Zr5BiAs2 [I4/mcm] | ML-r2SCAN | Im ε$_{inter}$ at ħω = 1 eV 37.9